Properties predicted by machine learning for known or invented materials (not simulated directly):

AgGa2Li [I4/mmm], (105) facet by ML-DFT-r2SCAN → electron work function 3.80 eV
Li2GeS3 [Cmc21], interstitial Li diffusion, ion charge: 1, path: the easiest by ML-HSE06 on a learned potential's paths → Em 0.30 eV